Provenance: each value below was estimated by a machine-learned model emulating the named method, and none was calculated or measured. Some random noise has been added.

System: a film of Ta(110) on B-type pentoxide-type Nb2O5(111) with an amount of O equivalent to 1/4 ML at the interface (remark: not checked against measurements); functional: ML-estimated r2SCAN; film-substrate work of separation (including relaxation, with the impurity remaining on the surface where it is more stable): 1.7 J/m2.
ML-estimated r2SCAN+rVV10 | TiSi2(111) (C54 structure) covered first with 3.0 Cr atoms per square nanometre and then with Al3Sc(111) (remark: this method has passed no lab check, and failed one on pairs that react) | interfacial work of separation | 2.4 J/m2
ML-estimated r2SCAN | the Re(0001)/ZrO2(-111) (baddeleyite structure) interface with C at a dose of 4.5e14 cm^-2 (remark: not checked against measurements) | work of separation after relaxation | about 0.9 J/m²
Q: What is the ML-estimated r2SCAN+rVV10 relaxed separation work (lower of the values for leaving the impurity on the film or on the substrate) for the Cr(110)/VN(110) (rock salt structure) junction incorporating S at 0.08 monolayer coverage (remark: this method has passed no lab check, and failed one on pairs that react)? A: 3.4 J/m2.
With ML-estimated r2SCAN, the work of adhesion (energy per area to part the interface into relaxed surfaces, leaving the impurity where the energy is lower) for Sb(0001) on Hf-ended HfB2(0001) (aluminium diboride structure) with 1.43 ML of Si trapped beneath the film (remark: not checked against measurements) is about 0.6 J/m².
Going by ML-estimated r2SCAN+rVV10, the work of separation (relaxed separated slabs minus the joined interface, per unit area, with the impurity on its preferred side) for Ca(111) bonded to Sc2O3(110) (bixbyite structure) with 5.9 atoms/nm² of B in between (remark: this method failed a lab check: a work of adhesion's change between two substrates) should be 1.2 J/m2.
Evaluating the relaxed work of separation (cost per unit area of detaching the film, with the impurity on the more favourable face) for a layer of Co(0001) on a substrate of CrB-type VB(111) with 2.9 atoms/nm² of S sandwiched between them (remark: this method has passed no lab check, and failed one on pairs that react) with ML-estimated r2SCAN+rVV10 gives 3.7 J/m².
For Al(001) deposited over a sheet density of 1.3e15 Cl atoms per cm² on rock salt-type LiF(001) (remark: not checked against measurements), the work of separation after relaxation expected from ML-estimated r2SCAN is 0.0 J/m2.
The value we adopt for the ML-estimated r2SCAN+rVV10 relaxed work of separation (cost per unit area of detaching the film, with the impurity on the more favourable face) of Al(001) on Ti-ended aluminium diboride-type TiB2(0001) with S at 1/3 monolayer coverage between them (remark: this method has passed no lab check, and failed one on pairs that react) is 1.7 J/m2.
In the ML-estimated r2SCAN+rVV10 description of Co(0001) on WSi2(001) (molybdenum disilicide structure) with Si impurities at 8.1e14 cm⁻² between them (remark: this method has passed no lab check, and failed one on pairs that react), the work of separation (relaxed separated slabs minus the joined interface, per unit area, with the impurity on its preferred side) is 2.63 J/m².
Density functional theory with ML-estimated r2SCAN+rVV10 puts the relaxed adhesion energy (work per area to split the interface, minimized over which surface keeps the impurity) for an interface holding a sheet density of 4.2e14 O atoms per cm² between RuAl(110) and aluminium diboride-type YB2(10-11) (remark: this method has passed no lab check, and failed one on pairs that react) at 2.0 J/m².
Estimated relaxed work of separation (cost per unit area of detaching the film, with the impurity on the more favourable face) for Ta(110) on BeO(11-20) (wurtzite structure) with Cr at a dose of 1.3e15 cm^-2 trapped beneath the film (remark: this method failed a lab check: a work of adhesion's change between two substrates) (ML-estimated r2SCAN+rVV10): about 1.87 J/m2.
If you need the relaxed separation energy per unit area for HfC(001) (rock salt structure) coated with TiN(001), with H at a coverage of 1/2 ML at the boundary (remark: not checked against measurements), ML-estimated r2SCAN gives 0.6 J/m².
Estimated relaxed adhesion energy (work per area to split the interface, minimized over which surface keeps the impurity) for TaN-ended TaN(11-21) (ε-TaN structure) covered first with 4.3 P atoms per square nanometre and then with Cu(111) (remark: not checked against measurements) (ML-estimated r2SCAN): 2.0 J/m².
For reference, the ML-estimated r2SCAN separation energy per unit area (after relaxation, impurity kept on the side that minimizes the energy) for Rh(111) in contact with TiSi(110) (FeB structure) across an interface containing 1.2e15 C atoms per square centimetre (remark: not checked against measurements) is about 2.8 J/m2.
